Approximate values from a learned model for known or invented materials.

[ML-r²SCAN] NbO(PO₄) (niobium oxide phosphate) [I4̄m2], (1 0 1) face: VBM depth below vacuum = 8.57 eV
[ML-r²SCAN] Ca₂Ge₅N₈(2 1 0) surface [Pnma]: VBM depth below vacuum = 4.82 eV
[ML-r²SCAN] ordered Ga₀.₅Al₀.₅P(0 1 0) surface [Pmc2₁]: VBM depth below vacuum = 5.70 eV
[ML-r2SCAN+U] Ca3Cu4O7 [Cmmm], (201) surface: VBM depth below vacuum = 4.67 eV
[ML-r2SCAN+rVV10] YbAsO4 [P2/c], (010) surface: VBM depth below vacuum = 7.75 eV
[ML-r2SCAN+rVV10] Sr₂CuBr₅(0 0 1) surface [P1̄]: VBM depth below vacuum = 5.76 eV
[ML-r2SCAN+rVV10] Rb₃PH₄Os₂Se₂(0 1 1) surface [Pnma]: VBM depth below vacuum = 3.36 eV
[ML-r2SCAN+rVV10] wurtzite-stannite Cu₂MnGeS₄(0 1 0) surface: VBM depth below vacuum = 5.29 eV